Surrogate-model predictions

Ta migration by the vacancy mechanism in Si (space group Fd-3m) (diamond-cubic, on Si's site, paired with a vacancy of Si, charge 0) was studied in ML-estimated r²SCAN, where its migration barrier equals 2.03 eV.